Output of a DFT surrogate for real and hypothetical materials (not simulated directly).

With ML-r2SCAN meta-GGA, we obtain for the (111) surface of YTiB4 (I4/mmm) a work function φ of 3.67 eV.

With ML-r²SCAN+rVV10, we obtain for a (010)-oriented surface of AgGaSi<sub>2</sub>P<sub>4</sub> (Pc) an ionization energy of 5.52 eV.

With ML-r²SCAN with HSE06's shift, we obtain for a-ZrO<sub>2</sub>-Sc<sub>2</sub>O<sub>3</sub>-HfO<sub>2</sub> (molar ratio 86.2:6.4:7.4) (remark: a learned potential made the glass; this method failed a lab check) an estimated Tauc gap of 5.11 eV.

Calculations on YSc2AlO6 (C2/c) (at 300 K) with ML-r²SCAN+rVV10 yield a lattice thermal conductivity without isotope scattering of 5.3 W/(m·K).